These notes report only estimates from a machine-learned model of what the named methods would give, not calculations or measurements. Some random noise has been added.

For the iridium(111)/titanium nitride (110) boundary decorated with carbon at an areal density of 2.4 nm^-2 (remark: this method has passed no lab check, and failed one on pairs that react), surrogate r2SCAN+rVV10 gives the relaxed work of separation (cost per unit area of detaching the film, with the impurity on the more favourable face) as about 3.42 J m⁻².
Within surrogate r2SCAN+rVV10, the relaxed work of separation (impurity left on the energetically preferred surface) for platinum(001) on ruthenium dioxide (100) with 6.0e14 oxygen atoms per square centimetre where the two meet (remark: this method has passed no lab check, and failed one on pairs that react) comes to about 2.15 J m⁻².
For a system consisting of TiO2-ended barium titanate (001) coated with niobium(110), with an amount of fluorine equivalent to 1.08 ML at the boundary (remark: this method failed a lab check: a work of adhesion's change between two substrates), the surrogate r2SCAN+rVV10 relaxed separation work (lower of the values for leaving the impurity on the film or on the substrate) is about 1.1 J m⁻².
In the surrogate r2SCAN+rVV10 description of Ta-ended Ta₂AlC(0001) covered first with 6.5 chlorine atoms per square nanometre and then with bismuth(0001) (remark: this method has passed no lab check, and failed one on pairs that react), the work of adhesion (energy per area to part the interface into relaxed surfaces, leaving the impurity where the energy is lower) is about 0.4 J m⁻².
Based on surrogate r²SCAN, the separation energy per unit area (after relaxation, impurity kept on the side that minimizes the energy) for titanium nitride (001) in contact with rock salt-type tantalum nitride (110) across an interface containing a sheet density of 3.7e14 sulfur atoms per cm² (remark: not checked against measurements) is estimated at 0.24 J m⁻².
System: strontium(001) on tin monoxide (001) with chlorine at 2.00 monolayer coverage trapped beneath the film (remark: this method failed a lab check: a work of adhesion's change between two substrates); functional: surrogate r2SCAN+rVV10; relaxed work of adhesion: about 0.44 J m⁻².
We consider titanium nitride (001) in contact with cobalt monosilicide (001) across an interface containing 11.8 atoms of hydrogen per square nanometre (remark: this method has passed no lab check, and failed one on pairs that react), for which the surrogate r2SCAN+rVV10 work of separation (relaxed separated slabs minus the joined interface, per unit area, with the impurity on its preferred side) is 1.05 J m⁻².
For indium(101) on Ta-ended tungsten carbide-type tantalum nitride (0001) with 10.5 atoms of sulfur per square nanometre where the two meet (remark: this method has passed no lab check, and failed one on pairs that react), surrogate r2SCAN+rVV10 gives the work of separation (relaxed separated slabs minus the joined interface, per unit area, with the impurity on its preferred side) as 0.3 J m⁻².
Evaluating the work of separation (relaxed, with the impurity staying on whichever surface gives the lower energy) for a film of niobium(110) on lanthanum scandate (010) with fluorine at a dose of 6.1e14 cm^-2 at the interface (remark: this method failed a lab check: a work of adhesion's change between two substrates) with surrogate r2SCAN+rVV10 gives about 2.06 J m⁻².
Density functional theory with surrogate r2SCAN+rVV10 puts the relaxed work of adhesion for the chromium(110)-on-zirconium nitride (110) interface carrying 13.5 atoms/nm² of chlorine (remark: this method has passed no lab check, and failed one on pairs that react) at about 2.4 J m⁻².
Turning to an overlayer of cadmium(0001) on zinc blende-type silicon carbide (110) with hydrogen impurities at 4.4e14 cm⁻² at the buried interface (remark: this method failed its lab check), the surrogate r2SCAN+rVV10 relaxed adhesion energy (work per area to split the interface, minimized over which surface keeps the impurity) amounts to 1.0 J m⁻².
The surrogate r²SCAN prediction for the separation energy per unit area (after relaxation, impurity kept on the side that minimizes the energy) of an interface holding 6.3e14 atoms/cm² of fluorine between gold(111) and rhenium trioxide (110) (remark: not checked against measurements) is 0.27 J m⁻².
Going by surrogate r2SCAN+rVV10, the relaxed separation energy per unit area for a layer of ruthenium(0001) on a substrate of BaO-ended barium stannate (001) with boron at an areal density of 9.8 nm^-2 sandwiched between them (remark: this method failed a lab check: a work of adhesion's change between two substrates) should be 2.1 J m⁻².
The surrogate r2SCAN+rVV10 relaxed separation work for platinum(001) in contact with tetragonal zirconia-type zirconia(001) across an interface containing sulfur at a coverage of 1.12 ML (remark: this method failed a lab check: a work of adhesion's change between two substrates) is about 0.6 J m⁻².
The table lists the surrogate r²SCAN relaxed work of separation (cost per unit area of detaching the film, with the impurity on the more favourable face) for a film of indium(101) on tetragonal zirconia-type zirconia(101) with 5.3 atoms of sulfur per square nanometre at the interface (remark: not checked against measurements) as 0.08 J m⁻².
Entry for nickel(111) on magnesium gallate (001) with 5.8 atoms/nm² of hydrogen between them (remark: not checked against measurements): surrogate r²SCAN relaxed work of adhesion = 0.4 J m⁻².
